Surrogate-model predictions

P6/mmm TaB2(10-11) on Fd-3m NdMg2(110) / estimated r2SCAN+rVV10 / work of separation W_sep 2.65 J/m^2
CuZn (110)/BaF2 (111) interface / estimated r2SCAN+rVV10 (remark: this method failed a lab check: a work of adhesion's change between two substrates) / work of separation W_sep 0.43 J/m^2
IrGe (011)/NbRuSb (110) interface / estimated r2SCAN+rVV10 (remark: this method failed a lab check: work of separation) / work of separation W_sep 2.78 J/m^2
Sc (0001)/MoO2 (010) interface / estimated r2SCAN+rVV10 (remark: this method has passed no lab check, and failed one on pairs that react) / work of separation W_sep 4.09 J/m^2
MnIr (101)/InPS4 (100) interface / estimated r2SCAN+rVV10 (remark: this method failed a lab check: work of separation) / work of separation W_sep 1.58 J/m^2
Pt (111)/TaC (110) interface / estimated r2SCAN+rVV10 (remark: this method has passed no lab check, and failed one on pairs that react) / work of separation W_sep 5.29 J/m^2
SiTe2 (10-10)/LaNbO4 (22-1) interface / estimated r2SCAN+rVV10 (remark: this method failed a lab check: work of separation) / work of separation W_sep 0.42 J/m^2
Al (100)/In4Se3 (100) interface / estimated r2SCAN+rVV10 (remark: this method failed a lab check: work of separation) / work of separation W_sep 0.93 J/m^2